Output of a DFT surrogate for known or invented materials (not calculations)

ML-r2SCAN+rVV10 predicts that R-3m Ba3Nb2O8(0001)/P6_3/mmc Al5C3N(0001) (remark: this method failed a lab check) has a work of separation of 0.64 J/m².

ML-r2SCAN+rVV10 gives CuSi3N4 (Aea2) a bulk modulus of 205 GPa.